# Surrogate-model predictions

ML-DFT-r2SCAN predicts that Ni2Li6KCs3P2O12 (#1) has a hole eff. mass of 20 m0. ML-r2SCAN+rVV10 gives V_S (q = 0) in SnRhS (#14) (μ_S at the S-rich limit) a defect formation energy of 3.3 eV.